Surrogate-model predictions

According to surrogate r2SCAN+rVV10, a film of InBi(001) [P4/nmm] on NaH(100) [Fm3̄m] (remark: this method failed a lab check: work of separation) has a work of separation of 0.31 J/m². According to surrogate r2SCAN+rVV10, a film of InTe(111) [Fm3̄m] on VB(001) [Cmcm] has a work of separation of 1.77 J/m².